Approximate values from a learned model for materials that may not exist:

formula & symmetry & system & theory & result \\
\hline
Na₅TaWS₈ & Cc, #9 & - & ML-r2SCAN+rVV10 and r2SCAN & effective mass of the electron polaron 3.9 mₑ \\
defect chalcopyrite MgGa₂Se₄ & - & - & ML-r2SCAN+rVV10 & vibrational free energy F_vib at T = 200 K 6 meV/atom \\
NiAu₂F₈ & P2₁/c, #14 & evaluated at temperature T = 300 K & ML-r2SCAN & ω at 50% κ_ph accumulation 34 cm-1 \\
Mo₄NiN₂O & P2/c, #13 & - & ML-r2SCAN & unscreened plasma energy (minimum over polarisation directions) 1.7 eV \\
MoAuZn₃ & P-1, #2 & - & ML-r2SCAN & C_abs/V of a small sphere in water (400–700 nm) 11 μm²/μm³ \\
C₁₄H₂₂N₂FeO₄S₄ & P-1, #2 & - & ML-r2SCAN+rVV10 shifted to the HSE06 gap & long-wavelength birefringence 0.3 \\
Ti₃GaN₂ & P6₃/mmc, #194 & - & ML-r2SCAN & percentage of solar radiation absorbed by an opaque slab 40 % \\
AlPtCuSb & F-43m & - & ML-r2SCAN & visible light transmission (VLT) through a 10 nm film 20 % \\